Rough figures, taken from calculations and perturbed at random.

For the change in electron barrier height (ΔΦ_B,n) of the P-doped a-Co0.50Si0.50/Si contact (sample 2, dopant on Si site 3 in plane 3, with 4 Si neighbors), approximate HSE06 (Ansatz, unrelaxed) yields about -1.0 eV.
Going by approximate r²SCAN (VASP, relaxed), the change in electron barrier height (ΔΦ_B,n) for gallium replacing silicon at site 1 (surrounded by 1 Ge and 3 Si) in atomic layer 4 of sample 4 of an amorphous Ti0.50(Si,Ge)0.50 contact on Si0.5Ge0.5 should be 0.60 eV.
For B for Ge in plane 2 (site 2, with 4 Ge as neighbours) at a contact of amorphous Ti0.50Ge0.50 on Ge, sample 1, the change in electron barrier height (ΔΦ_B,n) at the approximate HSE06 (Ansatz, unrelaxed, k points: 2) level of theory is about 0.40 eV.
Method: approximate r²SCAN (VASP, relaxed); property: change in electron barrier height (ΔΦ_B,n); structure: the B-doped a-Ti0.50Si0.50/Si contact (sample 10, dopant on Si site 2 in plane 3, with 4 Si neighbors); value: 0.50 eV.
According to approximate HSE06 + spin-orbit coupling, the change in electron barrier height (ΔΦ_B,n) for the P-doped a-Hf0.50Si0.50/Si contact (sample 4, dopant on Si site 1 in plane 2, with 4 Si neighbors) equals -0.4 eV.
The short answer is that the approximate r²SCAN (Ansatz, unrelaxed, k points: 2) change in electron barrier height (ΔΦ_B,n) for the arsenic dopant replacing silicon at film site 9, next to 6 Ti and 3 Si atoms, in sample 1 of an amorphous Ti0.50Si0.50 contact to silicon is about 0.0 eV.
At the approximate HSE06 + spin-orbit coupling level, the change in electron barrier height (ΔΦ_B,n) for substitutional Ga on Ge site 4 of plane 3, with 2 Ge and 2 Si nearest neighbors, in sample 1 of an amorphous Ti0.50(Si,Ge)0.50 contact to Si0.5Ge0.5 is 0.7 eV.
The change in electron barrier height (ΔΦ_B,n) that approximate r²SCAN (VASP, relaxed) assigns to In in a void on the film side of the a-Ti0.50Ge0.50/Ge interface (sample 4, site 1, neighbors: 7 Ge) is about -0.1 eV.
Density functional theory with approximate r²SCAN (Ansatz, on VASP's structure) puts the change in electron barrier height (ΔΦ_B,n) for the selenium dopant replacing silicon at site 8 of atomic plane 5 (coordinated by 4 Si) at the interface between silicon and amorphous Ti0.50Si0.50, wide sample 1 at -0.40 eV.
If approximate r²SCAN (VASP, unrelaxed, k points: 4) is used for B for Si in plane 3 (site 4, with 4 Si as neighbours) at a contact of amorphous Ti0.50Si0.50 on Si, sample 14, the resulting change in electron barrier height (ΔΦ_B,n) is 0.38 eV.
We consider substitutional S on Si site 1, coordinated by 2 Ti and 2 Si, on the film side of the interface between Si and amorphous Ti0.50Si0.50 (wide sample 9), for which the approximate HSE06 (VASP, unrelaxed, k points: 2) change in electron barrier height (ΔΦ_B,n) is about -0.03 eV.
Density functional theory with approximate r²SCAN (VASP, unrelaxed, k points: 4) puts the change in electron barrier height (ΔΦ_B,n) for sulfur replacing silicon at site 1 (surrounded by 1 Ge and 3 Si) in atomic layer 4 of sample 4 of an amorphous Ti0.33(Si,Ge)0.67 contact on Si0.5Ge0.5 at about -0.20 eV.
Our approximate r²SCAN (VASP, relaxed) estimate of the change in electron barrier height (ΔΦ_B,n) for the amorphous Ti0.50(Si,Ge)0.50 contact to Si0.5Ge0.5 with Si replaced by S at film site 2 (sample 22, neighbouring atoms 5 Ti, 2 Ge and 1 Si) is 0.13 eV.
